Machine-learning estimates, not calculations

Q: What does surrogate DFT-r2SCAN give for migration of the arsenic interstitial in 4H-silicon carbide [P6_3mc, no. 186] (singly negative)?
A: The migration barrier is 1.9 eV.

Task: estimate the ML-estimated DFT-r2SCAN result for migration of the yttrium interstitial in GaN (gallium nitride) (triply positive).
Answer: migration barrier 1.68 eV

Task: estimate the ML-predicted DFT-HSE06 result for migration of the iodine interstitial in garnet YAG [Ia-3d, no. 230] (singly negative).
Answer: migration barrier 1.1 eV

Task: estimate the ML-estimated DFT-HSE06 result for Ni migration by the interstitial mechanism in La2O3 [P-3m1] (hexagonal, charge +1).
Answer: migration barrier 0.64 eV

Task: estimate the ML-predicted DFT-r2SCAN result for vacancy-assisted diffusion of substitutional manganese on titanium sites in rutile titanium dioxide [P4_2/mnm, no. 136] (singly negative).
Answer: migration barrier 1.94 eV

Q: What does estimated DFT-r2SCAN give for O migration by the interstitial mechanism in MoS2 [P63/mmc] (bulk 2H, charge 0)?
A: The migration barrier is 1.34 eV.

Task: estimate the ML-DFT-HSE06 result for migration of the rhenium interstitial in fluorite-type calcium fluoride [Fm-3m, no. 225] (triply positive).
Answer: migration barrier 2.64 eV

Task: estimate the ML-predicted DFT-r2SCAN result for migration of the platinum interstitial in β-silicon nitride [P6_3/m, no. 176] (singly positive).
Answer: migration barrier 0.43 eV

Task: estimate the surrogate DFT-r2SCAN result for Ta migration by the interstitial mechanism in Al2O3 [R-3c] (corundum, charge +1).
Answer: migration barrier 2.81 eV

Q: What does ML-estimated DFT-HSE06 give for migration of the tantalum interstitial in orthorhombic yttrium fluoride [Pnma, no. 62] (doubly positive)?
A: The migration barrier is 1.75 eV.

Q: What does ML-DFT-r2SCAN give for Ge migration by the interstitial mechanism in WS2 [P63/mmc] (bulk 2H, charge +2)?
A: The migration barrier is 1.38 eV.

Task: estimate the estimated DFT-HSE06 result for migration of the ruthenium interstitial in ZnO (zinc oxide) (net charge +4).
Answer: migration barrier 1.48 eV

Q: What does ML-estimated DFT-r2SCAN give for vacancy-assisted diffusion of substitutional silicon on selenium sites in ZnSe (zinc selenide) (doubly negative)?
A: The migration barrier is 2.44 eV.

Task: estimate the ML-DFT-HSE06 result for migration of the ruthenium interstitial in zinc blende boron arsenide [F-43m, no. 216] (singly positive).
Answer: migration barrier 2.18 eV

Task: estimate the ML-estimated DFT-r2SCAN result for migration of the chromium interstitial in diamond-cubic carbon [Fd-3m, no. 227] (doubly positive).
Answer: migration barrier 2.57 eV

Task: estimate the surrogate DFT-r2SCAN result for C migration by the interstitial mechanism in ZrO2 [P42/nmc] (tetragonal, charge -2).
Answer: migration barrier 1.64 eV

Task: estimate the ML-DFT-HSE06 result for Se migration by the vacancy mechanism in AlAs [F-43m] (zinc-blende, on As's site, paired with a vacancy of As, charge +2).
Answer: migration barrier 2.59 eV

Task: estimate the surrogate DFT-r2SCAN result for La migration by the interstitial mechanism in ZnS [F-43m] (zinc-blende, charge +3).
Answer: migration barrier 1.38 eV

Q: What does ML-estimated DFT-HSE06 give for Si migration by the interstitial mechanism in HfO2 [P21/c] (monoclinic, charge +2)?
A: The migration barrier is 2.81 eV.

Task: estimate the surrogate DFT-r2SCAN result for La migration by the vacancy mechanism in Ga2O3 [C2/m] (β-phase, on Ga's site, paired with a vacancy of Ga, charge -3).
Answer: migration barrier 2.36 eV

Task: estimate the estimated DFT-HSE06 result for migration of the tantalum interstitial in ordered ferroelectric Hf0.5Zr0.5O2 [Pc, no. 7] (triply positive).
Answer: migration barrier 2.24 eV

Task: estimate the surrogate DFT-r2SCAN result for vacancy-assisted diffusion of substitutional calcium on copper sites in Cu (copper).
Answer: migration barrier 1.04 eV

Task: estimate the estimated DFT-r2SCAN result for vacancy-assisted diffusion of substitutional carbon on nitrogen sites in orthorhombic disilicon dinitride oxide [Cmc2_1, no. 36] (net charge 0).
Answer: migration barrier 4.62 eV